Rough figures, taken from calculations and perturbed at random.

In the approximate HSE06 description of Ge on Ga's site next to a vacancy of Ga in wurtzite GaN (P63mc), the binding energy (positive if they attract) (between neutral defects) is 2.31 eV.
We consider Mg on Ga's site next to interstitial Ga in beta-Ga2O3 (C2/m), for which the approximate HSE06 transition level above valence band (+2/0) is 4.5 eV.
For the metastable transition level below conduction band (-1/-2) of fluorine substituting for oxygen next to lanthanum substituting for hafnium in hafnon (HfSiO4) (remark: the host may rearrange around F_O–La_Hf(-2)), approximate HSE06 yields 1.95 eV.
For the hole barrier from the first layer into the second of In0.875Al0.125As0.1875P0.8125/In0.625Al0.375As0.9375P0.0625 grown on InP(110), approximate HSE06 + spin-orbit coupling yields -0.2 eV.
In this work, the hole barrier for MoSi2 (101) on a LaYO3 (001) substrate (remark: this method failed a lab check: a barrier's change between two metals on one substrate) at the approximate r2SCAN+rVV10 with HSE06 band edges level is 3.81 eV.
For B substituting for Ge or Si at the interface of Ge grown on Si0.25Ge0.75(001) (1.59×10¹⁴ cm⁻²) (remark: the alloy is an ordered stand-in), the approximate HSE06 segregation energy (from the interior of Si0.25Ge0.75) is about -0.07 eV.
This section concerns the Pd (111)/SiTe2 (0001) interface, whose work of separation in approximate r2SCAN+rVV10 is about 2.5 J/m².
System: C on Si's site next to interstitial O in diamond cubic Si (Fd-3m); functional: approximate HSE06; binding energy (positive if they attract) (between neutral defects): about 0.69 eV.
Modelling the BeO (11-20)/CdCN2 (11-20) interface with approximate r2SCAN+rVV10 with HSE06 band edges, one finds that the valence offset (film less substrate) is -2.3 eV.
Result for crystalline Nb3Al/amorphous ZrO2, with 7 interfacial O atoms per nm² (remark: a learned potential made the glass; doubtful), approximate r2SCAN with HSE06 band edges level, hole barrier: 4.52 eV.
